Machine-learning estimates, not calculations

According to ML-predicted r2SCAN+rVV10, cubic ScNi2 (110) on top of hexagonal Ti3Al (0001) has a separation work of 4.3 J/m2.
According to ML-predicted r2SCAN+rVV10, P6/mmm YSi2(11-20) on Pnma SnS(100) (remark: this method failed a lab check: work of separation) has a separation work of 0.58 J/m2.
At the ML-predicted r2SCAN+rVV10 level, P-6m2 NbN(10-10) on I4/mmm Gd2BiO2(001) shows a separation work of 2.89 J/m2.
At the ML-predicted r2SCAN+rVV10 level, Fe(110) on CaTiO3(100) (orthorhombic perovskite structure) (remark: this method failed a lab check: a work of adhesion's change between two substrates) shows an ideal work of separation (W_sep) of 1.61 J/m2.
According to ML-predicted r2SCAN+rVV10, hexagonal Pd2Si (11-21) on top of orthorhombic BaAg2 (011) has a separation work of 1.75 J/m2.
According to ML-predicted r2SCAN+rVV10, cubic HoTe (100) on top of orthorhombic CaTi2O4 (010) has a separation work of 1.5 J/m2.
According to ML-predicted r2SCAN+rVV10, tetragonal MnAl (001) on top of orthorhombic ScGe (001) has a separation work of 2.64 J/m2.
According to ML-predicted r2SCAN+rVV10, hexagonal PdTe (10-10) on top of hexagonal Pd2Si (0001) has a separation work of 1.76 J/m2.
At the ML-predicted r2SCAN+rVV10 level, Re (0001) deposited on HfSi (111) (remark: this method has passed no lab check, and failed one on pairs that react) shows an ideal work of separation (W_sep) of 3.88 J/m2.
According to ML-predicted r2SCAN+rVV10, rhombohedral NaErS2 (10-14) on top of orthorhombic CoAsS (100) has a separation work of 0.74 J/m2.
At the ML-predicted r2SCAN+rVV10 level, hexagonal Ti3Se4 (11-20) on top of cubic Ni3Si (100) shows a separation work of 2.15 J/m2.
At the ML-predicted r2SCAN+rVV10 level, F-43m CdSe(110) on F-43m BN(110) shows a separation work of 0.38 J/m2.